Estimated by a model fitted to DFT

| crystal | symmetry | case | method | migration barrier [eV] |
|---|---|---|---|---|
| wurtzite zinc monoxide | P6<sub>3</sub>mc | interstitial Mn (Mn<sub>i</sub>) diffusion, q=+3 | ML-predicted r2SCAN | 0.96 |
| hexagonal lanthanum sesquioxide | P-3m1 | interstitial Co (Co<sub>i</sub>) diffusion, q=+2 | ML-predicted r2SCAN | 0.97 |